These calculated values have been blurred a little, so none is exact.

Our approximate r2SCAN+rVV10 with HSE06 band edges estimate of the valence band offset (Bi2Se3 relative to LaOBr) for the 2D heterostructure LaOBr/Bi2Se3 (remark: this method failed a lab check: barrier for holes) is about 1.34 eV.
Property: valence band offset (PtSe2 relative to PtS2); system: PtS2 on PtSe2 (remark: this method failed a lab check: barrier for holes); approximate r2SCAN+rVV10 with HSE06 band edges value: about 0.8 eV.
If approximate r2SCAN+rVV10 with HSE06 band edges is used for the 2D heterostructure In2Se3-tet/PtTeS (remark: unreliable, as it has next to no gap; this method failed a lab check: barrier for holes), the resulting valence band offset (PtTeS relative to In2Se3-tet) is about -0.73 eV.
In this work, the valence band offset (HfSe3 relative to GeI2) for the 2D heterostructure GeI2/HfSe3 (remark: this method failed a lab check: barrier for holes) at the approximate r2SCAN+rVV10 with HSE06 band edges level is 0.55 eV.
The table lists the approximate r2SCAN+rVV10 with HSE06 band edges valence band offset (MgAl2Se4 relative to CF) for CF on MgAl2Se4 (remark: this method failed a lab check: barrier for holes) as 3.10 eV.
According to approximate r2SCAN+rVV10 with HSE06 band edges, the valence band offset (WSSe relative to CdCl2) for the 2D heterostructure CdCl2/WSSe (remark: this method failed a lab check: barrier for holes) equals 3.7 eV.
For BiOCl on ScOBr (remark: this method failed a lab check: barrier for holes), we find the approximate r2SCAN+rVV10 with HSE06 band edges valence band offset (ScOBr relative to BiOCl) to be 0.2 eV.
